None of the values below was calculated or measured; each is a machine-learned estimate of what the named method would yield. Some random noise has been added.

Note that the ML-estimated HSE06 pair stabilization energy (energy saved by combining two neutral defects into a neutral complex) for the nearest-neighbour pair of the Ba_Ga substitutional defect and the N-on-P substitution in zinc-blende GaP is about 1.84 eV.
The value we adopt for the ML-estimated HSE06 pairing energy (isolated neutral defects minus neutral pair, positive if bound) of a single Pt interstitial adjacent to an interstitial Ru atom in zinc-blende ZnTe is about 0.7 eV.
The ML-estimated HSE06 defect-pair binding energy (all species neutral, positive for attraction) for a complex of an extra Pd atom between lattice sites and a single C interstitial at nearest-neighbour separation in monoclinic HfO2 is 2.8 eV.
For the nearest-neighbour pair of one Ca atom in place of a host Ga atom and the Ni interstitial in In0.5Ga0.5As, with In and Ga in alternate (001) planes (the real alloy is mostly random), the ML-estimated HSE06 association energy (energy released on pairing, with all species neutral) is 0.9 eV.
If you need the binding energy (neutral pair relative to its separate neutral parts, positive if bound) for Re on the Mo sublattice paired with a single Al adatom at nearest-neighbour distance in monolayer MoS2, ML-estimated HSE06 gives 1.2 eV.
Here the pair dissociation energy (energy needed to split the neutral pair into isolated neutral defects) for one Ge atom in place of a host Si atom and Cr at a site normally held by Si side by side in 4H-SiC is given by ML-estimated HSE06 as 0.56 eV.
At the ML-estimated HSE06 level, the neutral binding energy (referenced to the two isolated neutral defects, positive if pairing is favoured) for a defect pair in HfSiO4 (I41/amd) with one S atom in an interstitial position next to a single F atom replacing O is about 3.6 eV.
